Rough figures, taken from calculations and perturbed at random.

Checked the approximate r2SCAN upper bound for the barrier height of long-range 3-D migration for N migration by the interstitial mechanism in SiC (P63mc, 4H, charge -1) and got about 3.3 eV.
In this work, the upper bound for the barrier height of long-range 3-D migration for molybdenum diffusing interstitially in orthorhombic YF3 (charge state +2, unpaired electrons: 2) at the approximate r2SCAN level is 2.81 eV.
Within the approximate r2SCAN approximation, the upper bound for the barrier height of long-range 3-D migration for Be migration by the interstitial mechanism in SiC (P63mc, 4H, charge +2) takes the value 2.4 eV.
Here the upper bound for the barrier height of long-range 3-D migration for F migration by the interstitial mechanism in LaAlO3 (R-3c, rhombohedral, charge +1) (remark: r2SCAN's barrier changed by +0.34 eV from the smaller supercell to the larger, so it may not be converged in the cell's size; At the highest saddle the closed shell isn't the lowest electronic state) is given by approximate r2SCAN as 2.7 eV.
Within approximate r2SCAN, the upper bound for the barrier height of long-range 3-D migration for P migration by the interstitial mechanism in HfSiO4 (I41/amd, zircon-type, charge +5) (remark: r2SCAN's barrier changed by -0.31 eV from the smaller supercell to the larger, so it may not be converged in the cell's size; In r2SCAN a form with the displaced host atom further from the guest, or the host further rearranged, lies up to 0.6 eV below the lowest compact form) comes to about 1.66 eV.
Our approximate r2SCAN estimate of the upper bound for the barrier height of long-range 3-D migration for Ge migration by the vacancy mechanism in TiSi2 (Fddd, C54, on Ti's site, paired with a vacancy of Ti) is about 3.77 eV.
Approximate r2SCAN predicts the upper bound for the barrier height of long-range 3-D migration for gallium diffusing interstitially in 4H-SiC (charge state +1) to be 2.66 eV.
According to approximate r2SCAN, the upper bound for the barrier height of long-range 3-D migration for vacancy-assisted diffusion of substitutional copper on zinc sites in ZnO (charge state -2, unpaired electrons: 1) equals about 1.2 eV.
Going by approximate r2SCAN, the upper bound for the barrier height of long-range 3-D migration for Ar migration by the interstitial mechanism in SiC (P63mc, 4H, charge 0) (remark: At the highest saddle the closed shell isn't the lowest electronic state) should be about 3.37 eV.
In the approximate r2SCAN description of magnesium diffusing interstitially in 4H-SiC (charge state +2), the upper bound for the barrier height of long-range 3-D migration is about 3.0 eV.
The approximate r2SCAN result for the upper bound for the barrier height of long-range 3-D migration of vacancy-assisted diffusion of substitutional platinum on titanium sites in hcp Ti is about 1.33 eV.
With the approximate r2SCAN functional, the upper bound for the barrier height of long-range 3-D migration for boron diffusing interstitially in ordered ferroelectric Hf0.5Zr0.5O2 (charge state +3) works out to 2.4 eV.
For Co migration by the interstitial mechanism in Ga2O3 (C2/m, β-phase, charge +3) (remark: r2SCAN's barrier changed by -0.31 eV from the smaller supercell to the larger, so it may not be converged in the cell's size; At the highest saddle the closed shell isn't the lowest electronic state; If the spin changes on the way, to 4 unpaired electrons, the barrier in r2SCAN in the smaller cell could be as low as 1.05 eV; In r2SCAN, in the smaller cell, this record's own spin lies at only 0.96 eV at the highest saddle of the path with 4 unpaired electrons; If the spin changes on the way, to 2 unpaired electrons, the barrier in r2SCAN could be as low as 0.83 eV; If the spin changes on the way, to 2 unpaired electrons, the barrier in HSE06 could be as low as 0.78 eV; In r2SCAN, in the smaller cell, this record's own spin lies at only 0.80 eV at the highest saddle of the path with 2 unpaired electrons), we find the approximate r2SCAN upper bound on the migration barrier in the (1 0 0) plane to be 2.77 eV.
